Estimated by a model fitted to DFT

With estimated HSE06, we obtain for the first-neighbour pair formed by Au on the Si sublattice and an interstitial K atom in silicon (remark: shallow levels aren't counted) a (+1/0) level measured from the valence band maximum of 0.27 eV. Calculations on the K_Hf-O_i pair in HfO2 (Pca21) with ML-predicted HSE06 (remark: shallow levels aren't counted) yield a thermodynamic charge transition level (0/-1) from the valence band of 1.22 eV. With ML-HSE06, we obtain for a B_Zr substitution next to a W_Hf substitution in Hf0.5Zr0.5O2 in hafnia's polar orthorhombic form, with Hf and Zr in alternate (001) planes (remark: shallow levels aren't counted) a thermodynamic 0/-1 level above the valence band of 3.78 eV. Calculations on Si substituting for Al as a nearest neighbour of the As_Al substitutional defect in w-AlN with ML-HSE06 (remark: shallow levels aren't counted) yield a ε(-1/-2) above the valence band maximum of 5.55 eV. Calculations on Pd on Si's site next to a vacancy of Si in 4H-SiC (P63mc) with surrogate HSE06 (remark: shallow levels aren't counted) yield an energy of the -3/-4 transition above the valence band top of 3.1 eV. With surrogate HSE06, we obtain for a complex of a Ca_Si substitution and interstitial O in quartz (SiO2) (P3221) (remark: shallow levels aren't counted) a 0/-1 thermodynamic level (from VBM) of 2.66 eV.